# ML estimates for possibly hypothetical materials

rhombohedral Ag4 Bi3 Pd8 Pt9 Si16 in R-3m, no. 166 was studied in ML-DFT-r2SCAN, where its reflectance at 550 nm equals 52.7 %. orthorhombic Cd9 Pd2 Y3 in Immm, no. 71 was studied in ML-DFT-r2SCAN, where its reflectance at 550 nm equals 57.1 %. rhombohedral Bi12 Pt3 Ru9 Te2 Zn7 in R-3m, no. 166 was studied in ML-DFT-r2SCAN, where its reflectance at 550 nm equals 50.8 %. orthorhombic B10 Os1 Sc2 in Pbam, no. 55 was studied in ML-DFT-r2SCAN, where its reflectance at 550 nm equals 41.3 %.